Surrogate-model predictions

Formula & Space group & System & Theory & Migration barrier [eV] \\
\hline
YOF & R-3m & Br migration by the interstitial mechanism, rhombohedral, charge +1 & ML-estimated r²SCAN & 1.28 \\